Output of a DFT surrogate for possibly hypothetical materials

ML-r2SCAN+rVV10 run on bilayer PI3 (remark: this method failed a lab check) finished: interfacial work of separation = 0.202 J m-2
ML-r2SCAN+rVV10 run on (HfO2)0.571(Y2O3)0.279(La2O3)0.114(Al2O3)0.036 glass (remark: a learned potential made the glass) finished: density = 7.01 g/cm3
ML-DFT-r2SCAN run on La2Cu4Li5 in Fmmm finished: ω_p = 3.05 eV
ML-r2SCAN+rVV10 run on Sr2MgAlN3(1 0 -1) in P-1 finished: E_vac − E_VBM = 2.32 eV
ML-DFT-r2SCAN run on TiTaBi2(0 0 1) in P4mm finished: work function φ = 4.24 eV
an ML model of a dielectric-dependent hybrid+SOC run on junction between PbZr0.25Ti0.75O3 and Sr0.5Pb0.5Hf0.75Ti0.25O3, pseudomorphic on Sr0.5Pb0.5SnO3(001) (remark: this method failed a lab check) finished: valence band lineup (first layer measured from the second layer) = 0.09 eV
ML-DFT-r2SCAN run on TiCrGaC in P63mc finished: ω_p = 2.46 eV
ML-r2SCAN with HSE06 band edges run on interface between ZrGe and β-Ga2O3(100) (remark: this method failed a lab check) finished: n-type Schottky barrier height = 0.16 eV